Estimates from a network trained on simulations.

BaTi0.25Hf0.75O3/Ba0.5Pb0.5Hf0.25Sn0.75O3 heterojunction, strained to SrHfO3 (001) | an ML model of a dielectric-dependent hybrid + spin-orbit coupling (remark: this method failed a lab check) | VBO (first layer − the second layer): -0.21 eV
LaScO3/BaTiO3 on KTaO3(001) | an ML model of a dielectric-dependent hybrid + spin-orbit coupling (remark: this method failed a lab check) | VBO (first layer − the second layer): -0.25 eV
BaTiO3/NaSbO3 heterojunction, strained to SrTiO3 (001) | an ML model of a dielectric-dependent hybrid + spin-orbit coupling (remark: this method failed a lab check) | VBO (first layer − the second layer): 1.14 eV
La0.5Y0.5ScO3/Ba0.5Pb0.5HfO3 on Ba0.5Sr0.5HfO3(001) | an ML model of a dielectric-dependent hybrid + spin-orbit coupling (remark: this method failed a lab check) | VBO (first layer − the second layer): -0.39 eV
β-Al0.25In0.5Ga1.25O3/β-AlIn0.25Ga0.75O3 on β-Ga2O3(001) | an ML model of a dielectric-dependent hybrid + spin-orbit coupling (remark: this method failed a lab check) | VBO (first layer − the second layer): 0.33 eV
NaNbO3/PbTi0.75Sn0.25O3 heterojunction, strained to LSAT (001) | an ML model of a dielectric-dependent hybrid + spin-orbit coupling (remark: this method failed a lab check) | VBO (first layer − the second layer): -1.33 eV
Na0.5K0.5SbO3/KNb0.25Ta0.75O3 heterojunction, strained to SrZrO3 (001) | an ML model of a dielectric-dependent hybrid + spin-orbit coupling (remark: this method failed a lab check) | VBO (first layer − the second layer): -0.25 eV
PbZrO3/Sr0.5Ca0.5Sn0.25Ti0.75O3 heterojunction, strained to SrZrO3 (001) | an ML model of a dielectric-dependent hybrid + spin-orbit coupling (remark: this method failed a lab check) | VBO (first layer − the second layer): 0.74 eV